crystal  space group  system  theory  result
Na6Hf2O7  C2/c, monoclinic  temperature: 300  ML-r2SCAN meta-GGA  directionally averaged lattice thermal conductivity κl at room temperature for a monoisotopic composition (Peierls–Boltzmann equation, r2SCAN) 3.6 W m⁻¹ K⁻¹
Mo alloyed with Bi (T = 550 K)  -  -  ML-r2SCAN meta-GGA  free energy of solute segregation to grain boundaries -1.65 eV
LiAgRe2O8  I-4, tetragonal  -  ML-HSE06 hybrid DFT  ε∞ 3.49
Bi4Te2S  R-3m  (0001) surface  ML-RPBE  RPBE ΔE_ads(*N) 2.34 eV